orthorhombic Sc3NiZn (1 3 0) surface (space group No. 63) by ML-DFT (r2SCAN) → WF 3.43 eV